Surrogate-model predictions for real and hypothetical materials (not simulated directly).

Formula & Theory & Remark & n-SBH [eV] \\
\hline
V2C on an InAlAs2 (001) substrate & ML-r²SCAN with HSE06 band edges & this method failed a lab check & 0.53 \\
Nb4N5 on a Ge (110) substrate & ML-r²SCAN with HSE06 band edges & this method failed a lab check & 0.68 \\
PtPb4 on an AlGaAs2 (110) substrate & ML-r²SCAN with HSE06 band edges & this method failed a lab check & 1.04 \\
VN on a 3C-SiC (110) substrate & ML-r²SCAN with HSE06 band edges & this method failed a lab check & 0.67 \\
ScRu on a GaAs (100) substrate & ML-r²SCAN with HSE06 band edges & this method failed a lab check & 0.40 \\
AuGa2 on an AlGaN2 (0001) substrate & ML-r²SCAN with HSE06 band edges & this method failed a lab check & 1.61 \\
Ta5Si3 on a diamond (110) substrate & ML-r²SCAN with HSE06 band edges & this method failed a lab check & 4.40 \\
HfPt3 on a Cd2SeTe (110) substrate & ML-r²SCAN with HSE06 band edges & this method failed a lab check & -0.11 \\
ScGe on a GaP (110) substrate & ML-r²SCAN with HSE06 band edges & this method failed a lab check & 1.07 \\
RhTe2 on AlN(10-10) & ML-r²SCAN with HSE06 band edges & this method failed a lab check & 3.02 \\
Mg2Au on a ZnO (10-10) substrate & ML-r²SCAN with HSE06 band edges & this method failed a lab check & -0.17 \\
HfZn2 on a β-Ga2O3 (-201) substrate & ML-r²SCAN with HSE06 band edges & this method failed a lab check & -0.21 \\